trigonal nickel difluoride (P3m1), neutral F-site vacancy, F-rich chemical potentials by ML-r2SCAN => change in net magnetisation 0.96 μ_B
monoclinic Sr5Co5O14 (C2), neutral Sr-site vacancy, Sr-rich chemical potentials by ML-r2SCAN+U => change in net magnetisation 0.41 μ_B
cubic La12SnO20 (I23), neutral Sn-site vacancy, Sn-rich chemical potentials by ML-r2SCAN => change in net magnetisation 1.19 μ_B
monoclinic Sb6H8CdCl2N2 (P21/m), neutral Cd-site vacancy, Cd-rich chemical potentials by ML-r2SCAN+rVV10 => change in net magnetisation 0.00 μ_B
PtP2O7 (P21/c), neutral O vacancy, O-rich by ML-r2SCAN => change in net magnetisation -0.01 μ_B
triclinic InCo7O12 (P-1), neutral In-site vacancy, In-rich chemical potentials by ML-r2SCAN => change in net magnetisation 1.66 μ_B
monoclinic Sb2AsTe2 (C2/m), neutral Te-site vacancy, Te-rich chemical potentials by ML-r2SCAN+rVV10 => change in net magnetisation 0.00 μ_B
tetragonal CaCdGe2As4 (I-4), neutral Cd-site vacancy, Cd-rich chemical potentials by ML-r2SCAN => change in net magnetisation -0.01 μ_B